Task: estimate the ML-r2SCAN+rVV10 with HSE06 band edges result for a ZrSiTe contact to 1L GaTe (remark: this method failed a lab check).
Answer: electron injection barrier 1.35 eV

Q: What does ML-HSE06 give for Si on Al's site in CdAlSbTe (R3m) (remark: further charges may be stable)?
A: The (+1/0) donor level above the valence band is 1.60 eV.

Task: estimate the ML-r²SCAN result for orthorhombic CaSc4In7AgAu7(010) (Pmmm).
Answer: r²SCAN adsorption energy of NH3 -1.07 eV

Q: What does ML-r²SCAN give for monoclinic NH4SCN (P21/c)?
A: The modulus of rigidity is 6.9 GPa.

Q: What does ML-r2SCAN+rVV10 give for monoclinic C5H6N2TeS (P21/c)?
A: The estimated band-gap energy is 2.15 eV.

Task: estimate the ML-r²SCAN result for tetragonal V2Zr3As3 (I4/mmm).
Answer: modulus of rigidity 73 GPa

Task: estimate the ML-r²SCAN result for BaRh2SnP (I4mm).
Answer: estimated band-gap energy 0.00 eV

Task: estimate the ML-r2SCAN+rVV10 result for hexagonal InSb(10-10) (P63mc) (from the bulk band edges).
Answer: valence band maximum below the vacuum level 4.64 eV